Approximate values from a learned model

| formula | method | remark | result |
|---|---|---|---|
| Al₀.₄₁Ga₀.₄Sr₀.₁₉O₁.₀₀₄N₀.₂₆₇ glass | ML-r²SCAN | a learned potential made the glass | estimated gap with tail states 2.81 eV |
| amorphous Si83Sc17 oxide | ML-r²SCAN | a learned potential made the glass | estimated gap with tail states 4.55 eV |
| Si₀.₄₅Y₀.₃₇Ta₀.₁₈O₁.₃₁₆N₀.₃₉₃ glass | ML-HSE06 | a learned potential made the glass | estimated gap with tail states 4.07 eV |
| (Ta₂O₅)₀.₂₉₉(SiO₂)₀.₃₇₇(MgO)₀.₃₂₅ glass | ML-HSE06 | a learned potential made the glass | estimated gap with tail states 4.95 eV |
| amorphous La47Si43Al10 oxynitride with 34% N | ML-r²SCAN | a learned potential made the glass | estimated gap with tail states 3.10 eV |
| Ga₁₇S₈₃ glass (at.%) | ML-r²SCAN+D3 | a learned potential made the glass | estimated bandgap without tail states 1.69 eV |
| Ge₂₃Si₉As₂₄Se₄₄ glass (at.%) | ML-HSE06 | a learned potential made the glass | estimated bandgap without tail states 1.97 eV |
| Ga₈Ge₃₅Si₈Te₄₃Se₆ glass (at.%) | ML-HSE06 | a learned potential made the glass | estimated bandgap without tail states 1.45 eV |
| amorphous Si35La33Mo32 oxide | ML-r²SCAN | a learned potential made the glass | estimated gap with tail states 3.25 eV |
| Si₀.₇Al₀.₂₄La₀.₀₆O₁.₀₂₃N₀.₅₅₁ glass | ML-r²SCAN | a learned potential made the glass | estimated gap with tail states 3.36 eV |
| amorphous Hf45Y33La22 oxide | ML-r²SCAN | a learned potential made the glass | estimated gap with tail states 4.05 eV |
| Si₀.₆₅Y₀.₃₅O₁.₃₇₃N₀.₃₀₁ glass | ML-HSE06 | a learned potential made the glass | estimated gap with tail states 4.79 eV |
| amorphous Sb12Se88 | ML-r²SCAN+D3 | a learned potential made the glass | estimated bandgap without tail states 1.31 eV |
| amorphous Si19Ga26Te27Se28 | ML-r²SCAN+D3 | a learned potential made the glass | estimated bandgap without tail states 1.69 eV |
| Pu₂₂Ge₉Si₂₈Se₄₁ glass (at.%) | ML-r²SCAN+D3 | a learned potential made the glass | estimated bandgap without tail states 1.77 eV |
| Si₀.₆₄La₀.₁₉Sc₀.₁₇O₀.₉₈₇N₀.₅₅₅ glass | ML-HSE06 | a learned potential made the glass | estimated gap with tail states 4.30 eV |
| La₁₃As₄₈S₃₉ glass (at.%) | ML-r²SCAN+D3 | a learned potential made the glass | estimated bandgap without tail states 1.72 eV |
| amorphous C61La39 oxynitride with 7% N | ML-HSE06 | a learned potential made the glass | estimated gap with tail states 4.99 eV |
| Al₀.₄₁Si₀.₄₁Y₀.₁₈O₁.₅₃₂N₀.₁₁₅ glass | ML-HSE06 | a learned potential made the glass | estimated gap with tail states 4.98 eV |
| Ge₆Si₂₀Te₃₆Se₃₈ glass (at.%) | ML-r²SCAN+D3 | a learned potential made the glass | estimated bandgap without tail states 1.45 eV |
| Ga₆Ge₂₆Si₂₅Se₄₃ glass (at.%) | ML-HSE06 | a learned potential made the glass | estimated bandgap without tail states 1.92 eV |
| (TiO₂)₀.₅₈(SiO₂)₀.₄₂ glass | ML-HSE06 | a learned potential made the glass | estimated gap with tail states 4.29 eV |
| amorphous Ta47Se40Mg13 oxide | ML-r²SCAN | a learned potential made the glass | estimated gap with tail states 3.31 eV |
| Mg₀.₅₁Si₀.₄₂Ti₀.₀₇O₁.₀₄₇N₀.₂₉₅ glass | ML-r²SCAN | a learned potential made the glass | estimated gap with tail states 2.78 eV |
| amorphous Si54La25Ti21 oxide | ML-r²SCAN | a learned potential made the glass | estimated gap with tail states 3.42 eV |
| Sc₀.₅Si₀.₄₁La₀.₀₉O₁.₀₃₈N₀.₄₄₅ glass | ML-r²SCAN | a learned potential made the glass | estimated gap with tail states 3.15 eV |
| Ge₂₁As₁₄S₆₅ glass (at.%) | ML-r²SCAN+D3 | a learned potential made the glass | estimated bandgap without tail states 2.34 eV |
| (SiO₂)₀.₅₄₈(La₂O₃)₀.₂₂₆(Y₂O₃)₀.₁₄₄(MgO)₀.₀₈₂ glass | ML-HSE06 | a learned potential made the glass | estimated gap with tail states 5.61 eV |
| Si₀.₉₄Ti₀.₀₄Li₀.₀₂O₁.₃₃₇N₀.₄₂₂ glass | ML-HSE06 | a learned potential made the glass | estimated gap with tail states 3.55 eV |
| Si₃Sb₉Te₁₉Se₆₉ glass (at.%) | ML-r²SCAN+D3 | a learned potential made the glass | estimated bandgap without tail states 1.15 eV |
| Si₃₂As₃₉Te₂₉ glass (at.%) | ML-HSE06 | a learned potential made the glass | estimated bandgap without tail states 1.70 eV |
| amorphous Se77Al14La9 oxide | ML-r²SCAN | a learned potential made the glass | estimated gap with tail states 3.21 eV |